Machine-learning estimates, not calculations

| formula | method | remark | work of separation [J/m²] |
|---|---|---|---|
| cubic Nb<sub>3</sub>Pt(111) deposited on hexagonal Tm(10-11) | estimated r2SCAN+rVV10 | - | 3.65 |
| hexagonal Mg(0001) deposited on trigonal BaMg<sub>2</sub>P<sub>2</sub>(0001) | estimated r2SCAN+rVV10 | this method failed a lab check: work of separation | 0.68 |
| cubic ScPt(111) deposited on cubic GaAs(110) | estimated r2SCAN+rVV10 | this method failed a lab check: work of separation | 1.82 |
| B-terminated W<sub>2</sub>B(001)/Ti(0001) interface | estimated r2SCAN+rVV10 | this method has passed no lab check, and failed one on pairs that react | 5.71 |
| Fd-3m La2Zr2O7(110) on Fdd2 Au2O3(010) | estimated r2SCAN+rVV10 | - | 1.74 |
| LiF(110)/Ag(111) interface | estimated r2SCAN+rVV10 | this method failed a lab check: a work of adhesion's change between two substrates | 0.47 |
| hexagonal Nb<sub>3</sub>Se<sub>4</sub>(10-10) deposited on rhombohedral Pt<sub>3</sub>Te<sub>4</sub>(0001) | estimated r2SCAN+rVV10 | - | 0.97 |
| CsCl-type ThTe(100) deposited on cubic Ag<sub>3</sub>PO<sub>4</sub>(100) | estimated r2SCAN+rVV10 | this method failed a lab check: work of separation | 3.77 |
| orthorhombic InBr(010) deposited on fluorite CaF<sub>2</sub>(111) | estimated r2SCAN+rVV10 | - | 0.26 |
| I4/mmm Y2BiO2(001) on P21/c Pd7Se2(001) | estimated r2SCAN+rVV10 | - | 3.22 |
| P63/mmc Ti2GaN(0001) on R-3c GaF3(01-12) | estimated r2SCAN+rVV10 | this method failed a lab check: work of separation | 2.84 |
| Fm-3m Ni(110) on P2/c InTaO4(110) | estimated r2SCAN+rVV10 | this method failed a lab check: work of separation | 1.57 |